Output of a DFT surrogate

ML-r²SCAN+rVV10 run on LiSiTe [R-3m] finished: DOS effective mass m*_DOS (holes) = 1.0 mₑ
ML-r²SCAN+U run on NbVCrSbO7 [R-3, No. 148] finished: DOS effective mass m*_DOS (holes) = 6 mₑ
ML-DFT (r2SCAN) run on Ba4YTiNb3O15 [P3m1, No. 156] finished: DOS effective mass m*_DOS (holes) = 7 mₑ
ML-r²SCAN+rVV10 run on Zn4MnS5 [Cm, No. 8] finished: DOS effective mass m*_DOS (holes) = 2.4 mₑ
ML-DFT (r2SCAN) run on CaLa2MnS5 [I4/mcm] finished: DOS effective mass m*_DOS (holes) = 3.3 mₑ
ML-r²SCAN+U run on Rb2CdSnO4 [I-4, No. 82] finished: DOS effective mass m*_DOS (holes) = 6 mₑ
ML-r²SCAN+rVV10 run on AgCdTlSe3 [Cm, No. 8] finished: DOS effective mass m*_DOS (holes) = 1.2 mₑ
ML-r²SCAN+rVV10 run on CsLiSnSe2S [C2/m, No. 12] finished: DOS effective mass m*_DOS (holes) = 2.9 mₑ
ML-DFT (r2SCAN) run on NaLiPuS3 [P21/m] finished: DOS effective mass m*_DOS (holes) = 2.8 mₑ
ML-r²SCAN+rVV10 run on GaSbBr6 [P21/c, No. 14] finished: DOS effective mass m*_DOS (holes) = 7 mₑ
ML-DFT (r2SCAN) run on AgNpTiO5 [P212121, No. 19] finished: DOS effective mass m*_DOS (holes) = 10 mₑ
ML-r²SCAN+rVV10 run on Ba4CeSe6 [R-3c, No. 167] finished: DOS effective mass m*_DOS (holes) = 5 mₑ
ML-DFT (r2SCAN) run on SrLa3SnF15 [Pnma] finished: DOS effective mass m*_DOS (holes) = 16 mₑ
ML-DFT (r2SCAN) run on InYSeO6 [P-31c] finished: DOS effective mass m*_DOS (holes) = 12 mₑ
ML-r²SCAN+rVV10 run on H11C13BrO5 [C2, No. 5] finished: DOS effective mass m*_DOS (holes) = 8 mₑ
ML-r²SCAN+rVV10 run on W3S11 [P21/m] finished: DOS effective mass m*_DOS (holes) = 2.5 mₑ